Machine-learning estimates, not calculations

Task: estimate the ML-predicted HSE06 hybrid DFT result for the complex formed by a W dopant on a Ga site and H in an interstitial position in zinc blende gallium monoarsenide (remark: shallow levels aren't counted).
Answer: transition level below conduction band (+2/+1) 0.78 eV

Q: What does ML-predicted HSE06 hybrid DFT give for the complex formed by a N dopant on an O site and a vacant Hf site in monoclinic hafnium(IV) oxide [P21/c, #14] (remark: shallow levels aren't counted)?
A: The transition level above valence band (-2/-3) is 3.12 eV.

Task: estimate the ML-HSE06 hybrid DFT result for interstitial Au diffusion in zirconium(IV) oxide [P42/nmc, #137] (tetragonal, triply positive).
Answer: migration barrier 2.38 eV

Task: estimate the ML-estimated HSE06 hybrid DFT result for the complex formed by an O dopant on a N site and a P dopant on a N site in β-trisilicon tetranitride.
Answer: binding energy (positive if they attract) (O_N(+1) + P_N(0) → O_N–P_N(+1)) 0.17 eV